# Values estimated by a neural network for possibly hypothetical materials (not first-principles results)

* a-Al₂O₃–MgO–Ga₂O₃ (31.1 mol% Al₂O₃, 48.5 mol% MgO, 20.5 mol% Ga₂O₃): ML-r2SCAN meta-GGA (remark: a learned potential made the glass) formation energy per atom -2.78 eV atom⁻¹
* orthorhombic Ta₂V₃WO₁₂ (space group Cmcm): ML-r2SCAN+U bulk elastic modulus 228 GPa
* bismuth selenide monolayer in contact with thallium (0001): ML-r2SCAN+rVV10 ideal work of separation (unrelaxed) 0.52 J m-2
* tetragonal CuGeSiO₅ (space group P4mm): ML-r2SCAN+U enthalpy of formation -1.99 eV atom⁻¹
* copper germanium sulfide (010)/gold(III) oxide (110), fit 2: ML-r2SCAN+rVV10 (remark: this method failed a lab check) work per unit area to separate the interface into two free surfaces 2.28 J m-2
* Ta8MoHf2Sn (space group C2/c), (201) surface: ML-r2SCAN meta-GGA vacuum work function 3.84 eV
* tetragonal LiCrN₂ (space group I4̄2d): ML-r2SCAN meta-GGA enthalpy of formation -0.63 eV atom⁻¹
* monoclinic KAgIn₂Se₄ (space group C2/c): ML-r2SCAN+rVV10 bulk elastic modulus 31.6 GPa
* rhombohedral AlInGa₂Te₆ (space group R3̄): ML-r2SCAN meta-GGA (remark: without LO-TO splitting) highest Γ-point phonon frequency 279 cm-1
* niobium carbide (100)/Mo₃Ge (110), fit 3: ML-r2SCAN+rVV10 (remark: this method failed a lab check) work per unit area to separate the interface into two free surfaces 3.86 J m-2
* ScAl₃N₄ (010) [wurtzite (11-20)]/cadmium telluride (100) heterojunction, fit 2: ML-r2SCAN+rVV10 with HSE06 band edges valence band offset ΔEv (positive if lower in the substrate) -1.48 eV
* TbGaAl (space group P-6m2): ML-r2SCAN meta-GGA resistivity ρ at 300 K 25.8 uOhm cm
* monoclinic La₅P₈ (space group C2/m): ML-r2SCAN+rVV10 average electron effective mass 0.69 mₑ
* monoclinic ZnAl₃ (space group P2₁/m), (001) surface: ML-r2SCAN meta-GGA surface energy per unit area 0.76 J m-2
* a-SiO₂-WO₃-B₂O₃ (molar ratio 78.4:18.6:3.1): ML-r2SCAN meta-GGA (remark: a learned potential made the glass) static k value 4.63
* Nb2AlC on β-Ga2O3(010): ML-r2SCAN meta-GGA interfacial energy per unit area (γ_int) -0.43 J m-2